At the ML-r²SCAN with HSE06 band edges level, a missing sulfur atom (VS) in Ag$_2$CdSnS$_4$ [Pmn2$_1$, #31] (under the most favorable growth conditions for the defect) (remark: further charges may be stable) shows a formation energy with Fermi level in mid gap of 1.39 eV. At the ML-r²SCAN with HSE06 band edges level, H on O's site in Sr2ZnMoO6 [I4/m] (in the growth that favours it most) (remark: further charges may be stable) shows a formation energy with Fermi level in mid gap of -0.20 eV. At the ML-r²SCAN with HSE06 band edges level, a boron-on-gallium antisite (BGa) in GaB$_3$N$_4$ [R32, #155] (under the most favorable growth conditions for the defect) (remark: further charges may be stable) shows a formation energy with Fermi level in mid gap of 1.31 eV. According to ML-r²SCAN with HSE06 band edges, zinc-site sodium (NaZn) in K$_2$ZnP$_4$O$_{12}$ [I$\bar{4}$, #82] (under the most favorable growth conditions for the defect) (remark: further charges may be stable) has a formation energy with Fermi level in mid gap of -0.28 eV. According to ML-r²SCAN with HSE06 band edges, a silicon-on-aluminum antisite (SiAl) in LaAl$_3$SiC$_4$ [C2/m, #12] (under the most favorable growth conditions for the defect) (remark: further charges may be stable) has a formation energy with Fermi level in mid gap of -0.38 eV. At the ML model of the study of a defect (r²SCAN, against HSE06's band edges) level, tin-site manganese (MnSn) in Cd$_2$SnGeP$_4$ [I$\bar{4}$, #82] (remark: further charges may be stable) shows a defect's formation energy in mid-gap, under the growth that favours it of 1.08 eV. According to ML-r²SCAN+rVV10 with HSE06 band edges, cadmium-site nickel (NiCd) in MgCd$_3$Te$_4$ [P$\bar{4}$3m, #215] (under the most favorable growth conditions for the defect) (remark: further charges may be stable) has a formation energy with Fermi level in mid gap of 0.92 eV. At the ML-r²SCAN with HSE06 band edges level, phosphorus-site praseodymium (PrP) in barium metaphosphate [P$\bar{3}$1m, #162] (under the most favorable growth conditions for the defect) (remark: further charges may be stable) shows a formation energy with Fermi level in mid gap of 3.61 eV. At the ML model of the study of a defect (r²SCAN, against HSE06's band edges, with one trapped carrier's self-interaction removed) level, N on Se's site in La4O4SeTe2 [Amm2] (remark: further charges may be stable) shows a defect's formation energy in mid-gap, under the growth that favours it of 2.67 eV. At the ML model of the study of a defect (r²SCAN+rVV10, against HSE06's band edges, with one trapped carrier's self-interaction removed) level, tellurium-site nitrogen (NTe) in ZnCdTe$_2$ [P$\bar{4}$m2, #115] (remark: further charges may be stable) shows a defect's formation energy in mid-gap, under the growth that favours it of 2.19 eV. At the ML-r²SCAN with HSE06 band edges level, zinc-site chromium (CrZn) in CdZn$_3$S$_4$ [P$\bar{4}$3m, #215] (under the most favorable growth conditions for the defect) (remark: further charges may be stable) shows a formation energy with Fermi level in mid gap of 0.84 eV. At the ML-r²SCAN with HSE06 band edges level, interstitial H in BaMoO3 [C2/m] (in the growth that favours it most) (remark: further charges may be stable) shows a formation energy with Fermi level in mid gap of 0.87 eV. According to ML-r²SCAN with HSE06 band edges, Eu on Sr's site in SrSiN2 [Cmce] (in the growth that favours it most) (remark: further charges may be stable) has a formation energy with Fermi level in mid gap of 0.17 eV. At the ML-r²SCAN with HSE06 band edges level, sulfur-site tellurium (TeS) in Ag$_2$BeGeS$_4$ [I$\bar{4}$, #82] (under the most favorable growth conditions for the defect) (remark: further charges may be stable) shows a formation energy with Fermi level in mid gap of 0.62 eV. According to ML-r²SCAN with HSE06 band edges, Ti on Si's site in SrTiSiO5 [C2/c] (in the growth that favours it most) (remark: further charges may be stable) has a formation energy with Fermi level in mid gap of 0.54 eV. According to ML-r²SCAN with HSE06 band edges, C on As's site in Ga2AsP [R3m] (in the growth that favours it most) (remark: further charges may be stable) has a formation energy with Fermi level in mid gap of 1.11 eV. According to ML-r²SCAN with HSE06 band edges, a gallium-on-germanium antisite (GaGe) in BaGa$_2$Ge$_2$O$_8$ [C2/c, #15] (under the most favorable growth conditions for the defect) (remark: further charges may be stable) has a formation energy with Fermi level in mid gap of 1.17 eV. At the ML model of the study of a defect (r²SCAN, against HSE06's band edges) level, interstitial magnesium (Mg$_{\mathrm{i}}$) in Cd$_5$ZnO$_6$ [C2/m, #12] (remark: further charges may be stable) shows a defect's formation energy in mid-gap, under the growth that favours it of 0.01 eV. At the ML model of the study of a defect (r²SCAN, against HSE06's band edges) level, Bi on Ge's site in Zn2Si3Hg2GeAs6P2 [P21/c] (remark: further charges may be stable) shows a defect's formation energy in mid-gap, under the growth that favours it of 1.51 eV. According to ML-r²SCAN with HSE06 band edges, the zinc self-interstitial (Zn$_{\mathrm{i}}$) in RaZnCdS$_3$ [Pna2$_1$, #33] (under the most favorable growth conditions for the defect) (remark: further charges may be stable) has a formation energy with Fermi level in mid gap of 1.34 eV. According to ML-r²SCAN with HSE06 band edges, oxygen-site chlorine (ClO) in NiIn$_2$O$_4$ [Pnma, #62] (under the most favorable growth conditions for the defect) (remark: further charges may be stable) has a formation energy with Fermi level in mid gap of 0.88 eV. At the ML-r²SCAN with HSE06 band edges level, the sodium self-interstitial (Na$_{\mathrm{i}}$) in Na$_3$AlP$_2$ [P2$_1$/c, #14] (under the most favorable growth conditions for the defect) (remark: further charges may be stable) shows a formation energy with Fermi level in mid gap of 0.42 eV. At the ML-r²SCAN with HSE06 band edges level, a silicon-on-sulfur antisite (SiS) in SrSiS$_3$ [Pnma, #62] (under the most favorable growth conditions for the defect) (remark: further charges may be stable) shows a formation energy with Fermi level in mid gap of 2.86 eV. At the ML model of the study of a defect (r²SCAN+rVV10, against HSE06's band edges, with one trapped carrier's self-interaction removed) level, C on Se's site in MgZnSe2 [Pmn21] (remark: further charges may be stable) shows a defect's formation energy in mid-gap, under the growth that favours it of 3.68 eV. At the ML-r²SCAN with HSE06 band edges level, Ga vacancy in Cu2Ga2TeO3 [C2] (in the growth that favours it most) (remark: further charges may be stable) shows a formation energy with Fermi level in mid gap of 2.48 eV. At the ML-r²SCAN with HSE06 band edges level, interstitial hydrogen (H$_{\mathrm{i}}$) in SrGaTaO$_5$ [C2/c, #15] (under the most favorable growth conditions for the defect) (remark: further charges may be stable) shows a formation energy with Fermi level in mid gap of 0.31 eV. At the ML-r²SCAN with HSE06 band edges level, Ag on Ca's site in CaO [Fm-3m] (in the growth that favours it most) (remark: further charges may be stable) shows a formation energy with Fermi level in mid gap of 0.62 eV. According to ML-r²SCAN with HSE06 band edges, silicon-site phosphorus (PSi) in olivine-type Mg$_2$SiSe$_4$ (under the most favorable growth conditions for the defect) (remark: further charges may be stable) has a formation energy with Fermi level in mid gap of 1.09 eV. At the ML model of the study of a defect (r²SCAN, against HSE06's band edges) level, interstitial H in ScRhTe [F-43m] (remark: further charges may be stable) shows a defect's formation energy in mid-gap, under the growth that favours it of 1.78 eV. According to an ML model of the study of a defect (r²SCAN+rVV10, against HSE06's band edges), interstitial Si in Al2BiP [I-42d] (remark: further charges may be stable) has a defect's formation energy in mid-gap, under the growth that favours it of 3.21 eV. According to an ML model of the study of a defect (r²SCAN, against HSE06's band edges), a silicon-on-arsenic antisite (SiAs) in Mg$_2$Si$_2$As$_3$P [C2, #5] (remark: further charges may be stable) has a defect's formation energy in mid-gap, under the growth that favours it of 1.67 eV. At the ML-r²SCAN with HSE06 band edges level, sulfur-site fluorine (FS) in sodium antimony disulfide [C2/c, #15] (under the most favorable growth conditions for the defect) (remark: further charges may be stable) shows a formation energy with Fermi level in mid gap of 1.01 eV.